ML estimates for known or invented materials:

[ML-r2SCAN] MgZnS2 [Pmc21]: formation energy per atom = -1.3 eV per atom
[ML-r2SCAN] tetragonal ScTa2 [I4/mcm] (remark: without LO-TO splitting): highest-frequency Γ mode without LO–TO splitting = 250 cm^-1
[ML-r²SCAN+rVV10] amorphous Ti64Hf22Y14 oxide (remark: a learned potential made the glass): ΔE_form = -3.5 eV per atom
[ML-r²SCAN+rVV10] RuAl (110)/TaON (100) (remark: this method failed a lab check): work of separation = 2.1 J m⁻²
[ML-r2SCAN] VMo16Os3O48 [P42/mmc]: estimated bandgap = 0.0 eV
[ML-r²SCAN+rVV10] orthorhombic InLiCs2As2 [Ibam], at a temperature of 300 K: lattice thermal conductivity without isotope scattering = 1.6 W/(m·K)
[ML-r²SCAN+U] Ac2La2ZrTiTe2O16 [Cc], at 300 K: lattice thermal conductivity without isotope scattering = 2.8 W/(m·K)
[ML-r2SCAN] gold (Au), dilute Bi impurity: enthalpy of solution from the pure element = 0.7 eV
[ML-r²SCAN on a learned potential's paths] SrGa4O7 [C2/c], Sr migration by the interstitial mechanism, charge: 2, path: the easiest: diffusion energy barrier = 0.6 eV
[ML-r2SCAN] tetragonal Bi2LaO4H [P4/mmm]: high-frequency dielectric constant ε∞ = 6.1
[ML-r²SCAN+D3] Ge29As5Te22S44 glass (remark: a learned potential made the glass): estimated energy gap excluding band tails = 1.5 eV
[ML-r²SCAN+rVV10] orthorhombic CaSe3 [Cmcm]: rigidity modulus = 23 GPa
[ML-r²SCAN+rVV10] MgF2 (110)/CuGaS2 (110), lattice match 2 (remark: this method failed a lab check): work of separation = 0.4 J m⁻²
[ML-r²SCAN with HSE06's shift] (La2O3)0.526(B2O3)0.228(GeO2)0.246 glass (remark: a learned potential made the glass; this method failed a lab check): estimated Tauc gap = 5.5 eV
[ML-r²SCAN, quasi-harmonic to first order] MgTa3Ti5Cu3O18 [P3m1]: r2SCAN-calculated average linear thermal expansivity at T = 300 K = 6 ppm/K
[ML-r2SCAN] tetragonal trimolybdenum silicide (Mo3Si) [I4/mcm], (110) slab: work function φ = 4.6 eV